Estimated by a model fitted to DFT

{"compound": "Pm-3m Ba3SnO(111) on F-43m ZnSe(111)B", "method": "ML-estimated r2SCAN+rVV10", "remark": "this method failed a lab check: work of separation", "work per unit area to separate the interface into two free surfaces [J/m^2]": 1.76}